Machine-learning estimates, not calculations

formula & functional & remark & work of separation [J/m²] \\
\hline
CoAl(110)/Si₂N₂O(110) stack & surrogate r2SCAN+rVV10 & this method failed its lab check & 1.9 \\
MoB₂(10-11) (R-3m) covered by TiH₂(112) (I4/mmm) & surrogate r2SCAN+rVV10 & - & 3.3 \\
MoB₂(10-11) (R-3m) covered by HfH₂(112) (I4/mmm) & surrogate r2SCAN+rVV10 & - & 2.9 \\
AlSb(100) (F-43m) covered by HoS(100) (Fm-3m) & surrogate r2SCAN+rVV10 & this method failed a lab check: work of separation & 1.1 \\
Pnma IrGe(001) on Fm-3m Au(110) & surrogate r2SCAN+rVV10 & - & 2.3 \\
BaTe₂(112) (I4/mcm) covered by Nb₅Se₄(100) (I4/m) & surrogate r2SCAN+rVV10 & this method failed a lab check: work of separation & 0.7 \\
KCuO₂(110) (Cmcm) covered by Pd₃Sn(110) (Pm-3m) & surrogate r2SCAN+rVV10 & this method failed a lab check: work of separation & 1.2 \\
ZnS(110) (F-43m) covered by LuIr₂(100) (Fd-3m) & surrogate r2SCAN+rVV10 & this method failed a lab check: work of separation & 1.7 \\
Pd(001) on MoSi2(110) (molybdenum disilicide structure) & surrogate r2SCAN+rVV10 & this method has passed no lab check, and failed one on pairs that react & 4.3 \\
NdHg(111) (Pm-3m) covered by Nb₂GaC(0001) (P6₃/mmc) & surrogate r2SCAN+rVV10 & - & 3 \\
Pd(001)/WSi₂(001) stack & surrogate r2SCAN+rVV10 & this method has passed no lab check, and failed one on pairs that react & 4.8 \\
Pnma Nb2C(100) on P63mc BeO(10-10) & surrogate r2SCAN+rVV10 & this method failed a lab check: work of separation & 1.4 \\
CuAlSe₂(110) (I-42d) covered by CdZnTe₂(100) (P-4m2) [zincblende (110)] & surrogate r2SCAN+rVV10 & - & 0.4 \\
Ca₄Bi₂O(001) (I4/mmm) covered by Ca₃PN(100) (Pm-3m) & surrogate r2SCAN+rVV10 & - & 1 \\
ThO₂(110) (Fm-3m) covered by HfRu(110) (Pm-3m) & surrogate r2SCAN+rVV10 & this method failed a lab check: work of separation & 1.6 \\
GeS(100) (Pnma) covered by NbIr(100) (P4/mmm) & surrogate r2SCAN+rVV10 & this method failed a lab check: work of separation & 3.2 \\
PtAl(110) (P2₁3) covered by Mo₅Si₃(110) (I4/mcm) & surrogate r2SCAN+rVV10 & - & 4 \\
Li₃P(0001) (P6₃/mmc) covered by Nb₃Ge(100) (Pm-3n) & surrogate r2SCAN+rVV10 & this method failed a lab check: work of separation & 1.8 \\
Pm-3m HoRh(111) on I4/mmm Pt2Si(112) & surrogate r2SCAN+rVV10 & - & 3.4 \\
HoMg(100) (Pm-3m) covered by Mo₂B(101) (I4/mcm) & surrogate r2SCAN+rVV10 & - & 3.5 \\
RuO₂(101) (P4₂/mnm) covered by ScPt(111) (Pm-3m) & surrogate r2SCAN+rVV10 & - & 4 \\
GaP(111)A (F-43m) covered by TiTe₂(0001) (P-3m1) & surrogate r2SCAN+rVV10 & this method failed a lab check: work of separation & 0.5 \\
Fm-3m HfC(100) on P63mc AlN(11-20) & surrogate r2SCAN+rVV10 & this method failed a lab check: work of separation & 1.3 \\
Pnma Pt2Ge3(001) on P63/mmc YSF(0001) & surrogate r2SCAN+rVV10 & this method failed a lab check: work of separation & 0.6 \\